Properties predicted by machine learning for materials that may not exist.

ML ZrNCl/TiC(100); ML-r²SCAN+rVV10 with HSE06 band edges (remark: this method failed a lab check); n-type barrier height 0.20 eV
ML BiOI/Rh(110); ML-r²SCAN+rVV10 with HSE06 band edges (remark: this method failed a lab check); n-type barrier height -0.43 eV
ML PtSe2/NiSi2(110); ML-r²SCAN+rVV10 with HSE06 band edges (remark: this method failed a lab check); n-type barrier height 0.82 eV
monolayer GaS on NbN(100); ML-r²SCAN+rVV10 with HSE06 band edges (remark: this method failed a lab check); n-type barrier height 0.33 eV
ML ZrS3/Sn(100); ML-r²SCAN+rVV10 with HSE06 band edges (remark: this method failed a lab check); n-type barrier height 0.11 eV
monolayer WSSe (S side down) on Ta(111); ML-r²SCAN+rVV10 with HSE06 band edges (remark: this method failed a lab check); n-type barrier height 0.69 eV
ML Sb2Te3/As(01-12); ML-r²SCAN+rVV10 with HSE06 band edges (remark: this method failed a lab check); n-type barrier height -0.04 eV
ML GeSe/Os(10-10); ML-r²SCAN+rVV10 with HSE06 band edges (remark: this method failed a lab check); n-type barrier height 0.76 eV
monolayer PdS2 on Bi(0001); ML-r²SCAN+rVV10 with HSE06 band edges (remark: this method failed a lab check); n-type barrier height 0.43 eV
ML ZrS3/NiSi2(110); ML-r²SCAN+rVV10 with HSE06 band edges (remark: this method failed a lab check); n-type barrier height 0.10 eV
ML BiOI/Au(100); ML-r²SCAN+rVV10 with HSE06 band edges (remark: this method failed a lab check); n-type barrier height -0.31 eV
ML GeS/Os(10-10); ML-r²SCAN+rVV10 with HSE06 band edges (remark: this method failed a lab check); n-type barrier height 0.79 eV
ML MoSSe (S side down)/Ta2Se; ML-r²SCAN+rVV10 with HSE06 band edges (remark: this method failed a lab check); n-type barrier height 0.12 eV
ML Bi2Se3/Mo(100); ML-r²SCAN+rVV10 with HSE06 band edges (remark: this method failed a lab check); n-type barrier height -0.49 eV
ML WSi2N4/Au(100); ML-r²SCAN+rVV10 with HSE06 band edges (remark: this method failed a lab check); n-type barrier height 1.48 eV
ML ZrS2/Ag(110); ML-r²SCAN+rVV10 with HSE06 band edges (remark: this method failed a lab check); n-type barrier height 0.29 eV